{"formula": "CoFe3O4", "sg": "P3m1, No. 156", "xc": "ML-r2SCANh", "total magnetic moment per atom [Bohr magnetons per atom]": 0.001}
{"formula": "GaZnNb2Ba2O8", "sg": "Cmmm, No. 65", "xc": "ML-DFT (r2SCAN)", "elastic constant C13 [GPa]": 103}
{"formula": "CuCoHfMg", "sg": "F-43m, No. 216", "xc": "ML-DFT (r2SCAN)", "reflectance at the dip [%]": 41.0}
{"formula": "Hf3Lu2Tm2Ge6O26", "sg": "P-1, No. 2", "xc": "ML-hybrid DFT (HSE06)", "below-gap reflectance": 0.094}
{"formula": "Sn2Au2ThSe5", "sg": "C2/m", "case": "at 300 K", "xc": "ML-r2SCAN+rVV10", "phonon frequency below which 90% of the heat is carried [cm-1]": 99}
{"formula": "SrInAs", "sg": "P3m1", "xc": "ML-r2SCAN+rVV10 shifted to the HSE06 gap", "nc(589 nm)": 4.03}
{"formula": "TiTbSi", "sg": "I4/mmm, No. 139", "xc": "ML-DFT (r2SCAN)", "elastic constant C13 [GPa]": 52}
{"formula": "Ba2V3CuPo2O13", "sg": "I-4", "xc": "ML-r2SCAN+U", "largest atomic magnetic moment [Bohr magnetons]": 0.67}
{"formula": "CTaGa", "sg": "Pnma, No. 62", "xc": "ML-DFT (r2SCAN)", "minimum unscreened plasma energy over polarizations [eV]": 2.08}
{"formula": "Cd2ZnV6Ti9C12N6", "sg": "R-3m, No. 166", "xc": "ML-DFT (r2SCAN)", "vt [km/s]": 4.72}
{"formula": "Ra5O4", "sg": "I4/m, No. 87", "xc": "ML-r2SCAN+rVV10", "reflectance at 650 nm [%]": 14.0}
{"formula": "Pd5Si", "sg": "Cmcm, No. 63", "xc": "ML-DFT (r2SCAN)", "cell volume per atom [Å³/atom]": 14.6}
{"formula": "Cs2LaLuS4", "sg": "P-3m1", "xc": "ML-hybrid DFT (HSE06)", "double refraction": 0.124}
{"formula": "SrNi2H3", "sg": "Cmce", "xc": "ML-DFT (r2SCAN)", "elastic constant C66 [GPa]": 36.7}
{"formula": "Rh5VHf2", "sg": "Pbam, No. 55", "xc": "ML-DFT (r2SCAN)", "highest plasma frequency ωp in any direction [eV]": 3.22}
{"formula": "GaY3Se6", "sg": "Cmc2_1, No. 36", "xc": "ML-DFT (r2SCAN)", "energy-harvesting figure of merit FOM_max [GPa]": 0.25}